{"formula": "Al3Au2Sr3", "sg": "Cmcm", "xc": "ML-r2SCAN", "highest plasma frequency ωp in any direction [eV]": 4.04}